The following values are all machine-learning estimates of the named functional's results, rather than calculations or measurements. Some random noise has been added.

If you need the neutral-pair binding energy for a complex of Na on the Mo sublattice and the Cl adatom at nearest-neighbour separation in MoSe2 monolayer, surrogate HSE06 gives 1.0 eV.
With exchange and correlation described by surrogate HSE06, the E$_{bind}$ (energy released on pairing) for neutral defects for the complex formed by an interstitial manganese atom and an interstitial hydrogen atom ($\mathrm{Mn_{i}}$–$\mathrm{H_{i}}$) in monoclinic InGaZnO$_4$ (P2/m, no. 10, ordered arrangement of the alloy atoms) is 0.53 eV.
Entry for substitutional As on the O site adjacent to interstitial Al in Si2N2O (Cmc21): surrogate HSE06 binding energy (positive if they attract) (between neutral defects) = 5.2 eV.
The surrogate HSE06 functional places the binding energy (positive = bound) for neutral pair from neutral constituents for the Cr-vacancy pair (Crᵢ–V_Al) in rhombohedral perovskite AlLaO₃ at 10.8 eV.
In the surrogate HSE06 description of the F_O-P_O associate in o-HfO2 (Pca2_1), the complex binding energy (neutral defects, energy cost of separating the pair) is 3.16 eV.
Within the surrogate HSE06 approximation, the binding energy (positive if they attract) (between neutral defects) for Ta on Zr's site next to interstitial Au in ZrSiO4 (I41/amd) takes the value 2.9 eV.
This section concerns the v_N–Fe_Al pair in AlN (aluminum nitride), whose binding energy (positive if bound) for neutral defects in surrogate HSE06 is about 1.7 eV.
With exchange and correlation described by surrogate HSE06, the association energy (neutral pair from neutral constituents, positive if bound) for a Te-for-O substitution adjacent to a Bi-for-O substitution (Te_O–Bi_O) in hafnon (HfO₄Si) is 0.20 eV.
What does surrogate HSE06 give for the binding energy (positive if they attract) (between neutral defects) of a complex of Mn on a lattice site and interstitial B in cubic diamond (C)? about 5.0 eV.
With surrogate HSE06, the association energy (neutral defects, positive = bound) for the Te<sub>O</sub>-F<sub>O</sub> associate in anatase TiO<sub>2</sub> (I4<sub>1</sub>/amd) is 0.17 eV.
The surrogate HSE06 data give the binding energy (positive if they attract) (between neutral defects) for substitutional cobalt on the silicon site adjacent to substitutional antimony on the oxygen site in disilicon dinitride oxide (Cmc2₁) as 3.02 eV.
Surrogate HSE06 predicts the binding energy of the complex for neutral defects (isolated defects minus complex) for the Si–Si complex (Si_As–Si_B) in cubic BAs (F-43m, no. 216) to be 2.00 eV.
For an Au_{Ga}-Sc_{i} pair in gallium(III) nitride, the binding energy of the complex for neutral defects (positive means attraction) expected from surrogate HSE06 is about 5.3 eV.
For an As-for-Ga substitution adjacent to an In vacancy in InGaZnO$_{4}$ (No. 10, an ordered alloy), the association energy (neutral defects, positive = bound) at the surrogate HSE06 level of theory is about 4.0 eV.
Q: What is the surrogate HSE06 binding energy of the complex (energy cost of separating the pair) for neutral pair from neutral constituents for a hydrogen interstitial defect adjacent to a vanadium interstitial defect in monoclinic hafnium(IV) oxide (P2₁/c)? A: about 1.28 eV.
Estimated binding energy Eb (positive means attraction) for neutral pair from neutral constituents for Zn on Ti's site next to interstitial Ta in anatase TiO2 (I41/amd) (surrogate HSE06): about 4.7 eV.
